Estimates, from a fitted model

ML-estimated average atomic volume [Å³]
NaH<sub>2</sub>ClO = 13.69
PdH<sub>8</sub>C<sub>6</sub>BrS<sub>2</sub>F<sub>3</sub> = 12.71
CsYbSiS4 = 26.3
Pr<sub>3</sub>Si<sub>2</sub>O<sub>8</sub>Cl = 14.32
C<sub>7</sub>H<sub>5</sub>Ag<sub>6</sub>SeSb = 15.45
GdMoPO = 16.24
C2O4N4Cr3 = 11.64
Dy<sub>6</sub>Ti<sub>4</sub>Ga<sub>43</sub> = 18.00
NiNH<sub>9</sub>C<sub>6</sub>F<sub>3</sub> = 9.46
CsK<sub>2</sub>FeP<sub>2</sub>O<sub>8</sub> (P-3m1) = 15.37
Li<sub>3</sub>FeCl<sub>6</sub> = 20.1
Ca<sub>8</sub>Sr<sub>8</sub>Tl<sub>7</sub>Ni<sub>12</sub>O<sub>39</sub> = 12.68
LuCu<sub>5</sub>Ge = 14.08
C2CaN2O2 = 11.25
KCaF3 = 16.75
SbH<sub>2</sub>Li<sub>6</sub>O<sub>2</sub>F<sub>5</sub> = 10.23